{"compound": "interface of In0.0625Ga0.9375As0.5625Sb0.4375 with Al0.0625In0.9375P, coherently strained to (001)-oriented InP", "method": "ML-HSE06 with spin–orbit coupling", "remark": "this method failed a lab check", "valence band offset E_v(In0.0625Ga0.9375As0.5625Sb0.4375) − E_v(In0.9375Al0.0625P) [eV]": 0.8}
{"compound": "InTiSbO6", "space_group": "#149", "method": "ML-r2SCAN", "CBM effective mass [m0]": 0.6}